# Predictions of a model fitted to DFT for materials that may not exist

When Cu₂SeS (Cmm2, no. 35) is calculated with ML-r2SCAN, the elastic stiffness C66 is 14.7 GPa.
We ran ML-r²SCAN+rVV10 on amorphous Al69Ti16Hf10La5 oxide (remark: a learned potential made the glass) and found that its average number of nearest neighbors per cation is 5.11.